crystal & theory & electron barrier [eV] \\
\hline
Ga (010)/quartz-structured GeO2 (0001) interface & ML-r²SCAN+rVV10 with HSE06 band edges & 0.55 \\
Pb(111) on LiYF4(101) (scheelite structure) & ML-r²SCAN+rVV10 with HSE06 band edges & 3.83 \\
CuPd (110)/MgSiN2 (100) interface & ML-r²SCAN+rVV10 with HSE06 band edges & 3.55 \\
Na (110)/YAlO3 (001) interface & ML-r²SCAN+rVV10 with HSE06 band edges & 2.56 \\
Zn (0001)/CuAlO2 (01−12) interface & ML-r²SCAN+rVV10 with HSE06 band edges & 1.42 \\
Cu3Au(111) on YF3(001) (β-YF3 structure) & ML-r²SCAN+rVV10 with HSE06 band edges & 4.62 \\
Ag(001) on La2SiO5(−101) (X1 oxyorthosilicate structure) & ML-r²SCAN+rVV10 with HSE06 band edges & 2.81 \\
Nb (110)/Li2O (111) interface & ML-r²SCAN+rVV10 with HSE06 band edges & 3.93 \\
Rh (111)/corundum-structured Al2O3 (0001) interface & ML-r²SCAN+rVV10 with HSE06 band edges & 5.66 \\
Cd (0001)/KCl (110) interface & ML-r²SCAN+rVV10 with HSE06 band edges & 2.63 \\
Pt(111) on LiGaO2(010) (β-NaFeO2 structure) & ML-r²SCAN+rVV10 with HSE06 band edges & 2.18 \\
Ta (110)/MgGa2O4 (001) interface & ML-r²SCAN+rVV10 with HSE06 band edges & 0.85 \\
Ta(110) on MoO3(100) (molybdite structure) & ML-r²SCAN+rVV10 with HSE06 band edges & 0.34 \\
Au (001)/CaF2 (111) interface & ML-r²SCAN+rVV10 with HSE06 band edges & 4.62 \\
Rh (111)/Mg-terminated KMgF3 (001) interface & ML-r²SCAN+rVV10 with HSE06 band edges & 4.98 \\
Fe (110)/LaScO3 (010) interface & ML-r²SCAN+rVV10 with HSE06 band edges & 2.62 \\
Rh (001)/Mg-terminated KMgF3 (001) interface & ML-r²SCAN+rVV10 with HSE06 band edges & 4.88 \\
Ru (0001)/LiYF4 (101) interface & ML-r²SCAN+rVV10 with HSE06 band edges & 4.27 \\
W (110)/zinc blende-structured SiC (110) interface & ML-r²SCAN+rVV10 with HSE06 band edges & 0.52 \\
RuAl(110) on NaTaO3(001) (orthorhombic perovskite structure) & ML-r²SCAN+rVV10 with HSE06 band edges & 0.34 \\
Ru (0001)/BaF2 (110) interface & ML-r²SCAN+rVV10 with HSE06 band edges & 3.65 \\
Ni (111)/ZnF2 (100) interface & ML-r²SCAN+rVV10 with HSE06 band edges & 1.87 \\
NiAl (110)/LaInO3 (100) interface & ML-r²SCAN+rVV10 with HSE06 band edges & 1.23 \\
Fe (110)/BeAl2O4 (101) interface & ML-r²SCAN+rVV10 with HSE06 band edges & 4.28 \\
Al (111)/ZnGa2O4 (001) interface & ML-r²SCAN+rVV10 with HSE06 band edges & 0.22 \\
Pd(111) on YVO4(100) (zircon structure) & ML-r²SCAN+rVV10 with HSE06 band edges & 0.81 \\
Os (0001)/corundum-structured Ga2O3 (11−20) interface & ML-r²SCAN+rVV10 with HSE06 band edges & 1.14 \\
In (101)/LaInO3 (100) interface & ML-r²SCAN+rVV10 with HSE06 band edges & 1.23 \\
Al (111)/MgWO4 (−111) interface & ML-r²SCAN+rVV10 with HSE06 band edges & 0.48 \\
Sc (0001)/GaPO4 (01−12) interface & ML-r²SCAN+rVV10 with HSE06 band edges & 1.76 \\
Ta (110)/KMgF3 (110) interface & ML-r²SCAN+rVV10 with HSE06 band edges & 2.87 \\
Pb (111)/Sr-terminated SrHfO3 (010) interface & ML-r²SCAN+rVV10 with HSE06 band edges & 2.75 \\